Estimates from a network trained on simulations for real and hypothetical materials (not first-principles results).

| compound | symmetry | case | theory | remark | ionization energy [eV] |
|---|---|---|---|---|---|
| Cs3In2Br9 | P63/mmc | (10-11) surface, from the bulk band edges | ML-r²SCAN+rVV10 | - | 6.6 |
| Sr3Ge2O7 | Cmc21 | (100) surface, from the bulk band edges | ML-r²SCAN | - | 4.0 |
| K4UTa3O12 | Im-3m | (110) surface, from the bulk band edges | ML-r²SCAN+U | - | 5.9 |
| MgNb2O6 | P42/mnm | (001) surface, from the bulk band edges | ML-r²SCAN+U | - | 5.9 |
| Cs2Na4Co2O5 | P42/mnm | (210) surface, from the bulk band edges | ML-HSE | - | 3.1 |
| Ba₃Sn₂S₇ | P2₁/c | (102̄) slab, from the bulk band edges | ML-HSE | - | 5.4 |
| CeLa₃Te₆ | P2₁/m | (301̄) slab, from the bulk band edges | ML-r²SCAN | - | 5.1 |
| Zn₂SnSiN₄ | Pmn2₁ | (010) slab, from the bulk band edges | ML-HSE | - | 6.1 |
| V₂O₅ | C2/c | (110) slab, from the bulk band edges | ML-HSE | - | 8.9 |
| K₃NaIrO₆ | P1̄ | (101) slab, from the bulk band edges | ML-HSE | - | 4.5 |
| Ba₃Ti₂O₇ | I4/mmm | (101) slab, from the bulk band edges | ML-r²SCAN | - | 4.2 |
| SmBO₃ | P1̄ | (211) slab, from the bulk band edges | ML-r²SCAN | 4f levels left out | 6.7 |
| Y₂Se₃ | P2₁/m | (101) slab, from the bulk band edges | ML-r²SCAN+rVV10 | - | 6.2 |
| CaNb2O6 | P-31m | (0001) surface, from the bulk band edges | ML-r²SCAN | - | 6.0 |
| ordered Nb₀.₅Ta₁.₅O₃ | R3̄ | (43̄1̄1) slab, from the bulk band edges | ML-r²SCAN+U | - | 4.1 |
| Ba3CaAg8S8 | P-3m1 | (0001) surface, from the bulk band edges | ML-r²SCAN | - | 5.1 |